Machine-learning estimates, not calculations

crystal; method; remark; work of separation [J/m²]
Fm-3m LaS(100) on P6/mmm HfB2(10-11); estimated r2SCAN+rVV10; -; 1.8
MAX-phase Ti2GaN(0001)/L12 VIr3(110) stack; estimated r2SCAN+rVV10; -; 6.2
Pm-3m TiRu(100) on F-43m BN(110); estimated r2SCAN+rVV10; this method failed a lab check: work of separation; 2.9
cubic CuCl(110)/cubic CrN(100) stack; estimated r2SCAN+rVV10; -; 0.9
interface between Sn(100) and zircon-structured YPO4(100); estimated r2SCAN+rVV10; this method failed a lab check: a work of adhesion's change between two substrates; 0.5
interface between Tl(0001) and matlockite-structured LaOBr(001); estimated r2SCAN+rVV10; this method failed a lab check: a work of adhesion's change between two substrates; 0.3
rhombohedral Sb2TeSe2(0001)/rhombohedral KPrO2(0001) stack; estimated r2SCAN+rVV10; -; 0.4
Rh(001) on Cu2O(111) (cuprite structure); estimated r2SCAN+rVV10; this method failed a lab check: a work of adhesion's change between two substrates; 2.6